Output of a DFT surrogate:

With ML-r2SCAN+rVV10, we obtain for Rh3NiIn4 (#139) a V/N of 16.0 Å³ per atom.

Calculations on Cs2FeMoS4 (#70) with ML-HSE06 yield a V/N of 31.2 Å³ per atom.

Calculations on V4Pd3As4 (#221) with ML-r²SCAN yield a V/N of 16.3 Å³ per atom.

Calculations on Sc2H2I3Cl (#156) with ML-r2SCAN+rVV10 yield a V/N of 22.9 Å³ per atom.

With ML-r²SCAN, we obtain for VHgSn2 (P4/mmm) a V/N of 22.3 Å³ per atom.

With ML-r²SCAN, we obtain for La2RuIrIn4 (#38) a V/N of 23.0 Å³ per atom.

With ML-r²SCAN, we obtain for Li2Hg2OsS6 (C2/m) a V/N of 21.7 Å³ per atom.

With ML-r²SCAN, we obtain for Sc2Zn2Al (#162) a V/N of 18.2 Å³ per atom.

With ML-r2SCAN+rVV10, we obtain for BiZn6YSn4O6 (Pmmm) a V/N of 17.6 Å³ per atom.

With ML-r2SCAN+U, we obtain for BaSr3Cr4S4O12 (#65) a V/N of 14.9 Å³ per atom.

Calculations on PtAu2Zn2 (#38) with ML-r²SCAN yield a V/N of 15.7 Å³ per atom.

With ML-r²SCAN, we obtain for La4InGa3Cu4Ag4 (P-1) a V/N of 21.1 Å³ per atom.

Calculations on Ca4La2Mn3Ga6 (#229) with ML-r²SCAN yield a V/N of 23.4 Å³ per atom.

With ML-r²SCAN, we obtain for Pd8TiIn (#83) a V/N of 15.2 Å³ per atom.

With ML-r2SCANh, we obtain for CaP2S6 (#15) a V/N of 24.2 Å³ per atom.

With ML-r2SCAN+U, we obtain for MgAl4VO8 (R3m) a V/N of 9.51 Å³ per atom.